ML-r2SCAN+rVV10 with HSE06 band edges gives KI(100) with a Cr2AlC(0001) overlayer (remark: this method failed a lab check) an electron barrier of 0.83 eV.